Estimates for ideal, clean interfaces

Compound, Method, Remark, W_sep [J/m^2]
Sc(0001)–K2NiF4-type Sr₂TiO₄(001) interface, ML-r2SCAN+rVV10, this method failed a lab check: a work of adhesion's change between two substrates, 1.7
cubic Cs(110)/cubic MgPd(110) junction, ML-r2SCAN+rVV10, -, 0.8
CuAu(101) on CoO-ended PtCoO2(01−11) (delafossite structure), ML-r2SCAN+rVV10, "this method has passed no lab check, and failed one on pairs that react", 2
cubic HoMg(100)/tetragonal ZrH₂(112) junction, ML-r2SCAN+rVV10, -, 2.3
P63/mmc Tc(0001) on Fm-3m PbTe(100), ML-r2SCAN+rVV10, this method failed a lab check: work of separation, 2
Fddd TiSi2(111) on P4/mmm CuAu(001), ML-r2SCAN+rVV10, -, 3.1
cubic TiRu(110)/tetragonal CuAlS₂(101) junction, ML-r2SCAN+rVV10, this method failed a lab check: work of separation, 2.2
rhombohedral KErTe₂(101̄4)/hexagonal BN(0001) junction, ML-r2SCAN+rVV10, -, 0.3
monoclinic Pb₂O₃(101̄)/cubic TiCoSb(110) junction, ML-r2SCAN+rVV10, -, 3.7
orthorhombic BeO₂H₂(101)/cubic RuTe₂(111) junction, ML-r2SCAN+rVV10, -, 0.4
cubic Rh(110)/tetragonal Si₃Ge(112) [diamond structure (110)] junction, ML-r2SCAN+rVV10, this method failed a lab check: work of separation, 4.7
orthorhombic WP₂(010)/tetragonal Ca₃BN₃(110) junction, ML-r2SCAN+rVV10, this method failed a lab check: work of separation, 1.3
hexagonal CoSn(101̄0)/orthorhombic YGe₃(001) junction, ML-r2SCAN+rVV10, -, 2.4
tetragonal Cr₅B₃(001)/cubic ScPd₃(110) junction, ML-r2SCAN+rVV10, -, 4.2
tetragonal Mo₅Si₃(100)/cubic NaI(100) junction, ML-r2SCAN+rVV10, this method failed a lab check: work of separation, 0.7
cubic Nb(110)/orthorhombic LaYO₃(100) junction, ML-r2SCAN+rVV10, this method failed a lab check: work of separation, 1.9